Surrogate-model predictions for materials that may not exist:

Crystal	Theory	Remark	Conduction band offset (second layer relative to the first layer) [eV]
Al0.6875Ga0.3125P0.25Sb0.75/In0.4375Ga0.5625As on InP(001)	ML-HSE06+SOC	this method failed a lab check	-0.9
MgS0.1875Se0.8125/Zn0.0625Cd0.9375S on Zn0.0625Cd0.9375S(001)	ML-HSE06+SOC	this method failed a lab check	-1.2
Si1−xGex (x = 0.46875)/Si1−xGex (x = 0.40625), strained to Ge (001)	ML-HSE06+SOC	this method failed a lab check	-0.1
AlxGa1−xSb (x = 0.125)/AlAs, strained to GaSb (110)	ML-HSE06+SOC	this method failed a lab check	-0.3
InN/InxGa1−xN (x = 0.375), strained to GaN (0001)	ML-HSE06+SOC	this method failed a lab check	0.4
In0.5625Ga0.4375As/In0.25Al0.75As0.3125Sb0.6875 on GaAs(001)	ML-HSE06+SOC	this method failed a lab check	0.5
InAs1−xPx (x = 0.6875)/In0.1875Al0.4375Ga0.375Sb, strained to GaSb (001)	ML-HSE06+SOC	this method failed a lab check	1.0
InxGa1−xAs (x = 0.5)/Al0.625Ga0.375As0.375Sb0.625, strained to InP (001)	ML-HSE06+SOC	this method failed a lab check	1.0
AlxGa1−xAs (x = 0.0625)/AlP, strained to AlAs0.9375P0.0625 (001)	ML-HSE06+SOC	this method failed a lab check	-0.4
In0.3125Al0.625Ga0.0625Sb/AlxGa1−xSb (x = 0.0625), strained to GaSb (110)	ML-HSE06+SOC	this method failed a lab check	-0.3
InP1−xSbx (x = 0.125)/AlxGa1−xSb (x = 0.125), strained to InP (110)	ML-HSE06+SOC	this method failed a lab check	0.5
ZnxCd1−xSe (x = 0.3125)/MgSe, strained to Zn0.25Cd0.75Se (001)	ML-HSE06+SOC	this method failed a lab check	1.1
InAs0.4375P0.5625/In0.4375Al0.1875Ga0.375As0.875P0.125 on AlP0.4375Sb0.5625(001)	ML-HSE06+SOC	this method failed a lab check	0.2
ZnS/MgS, strained to GaAs (110)	ML-HSE06+SOC	this method failed a lab check	0.7
AlxGa1−xN (x = 0.625)/MgxZn1−xO (x = 0.125), strained to GaN (0001)	ML-HSE06+SOC	this method failed a lab check	-1.0
GaAs1−xSbx (x = 0.875)/GaSb, strained to InP (001)	ML-HSE06+SOC	this method failed a lab check	0.1